Estimates for ideal, clean interfaces

compound & method & remark & work of separation [J/m²] \\
\hline
InTe(111) (Fm$\bar{3}$m)/PdHg(110) (P4/mmm) & ML-predicted r2SCAN+rVV10 & - & 1.47 \\
Cu(001)–rock salt-type HfC(001) interface & ML-predicted r2SCAN+rVV10 & this method has passed no lab check, and failed one on pairs that react & 2.49 \\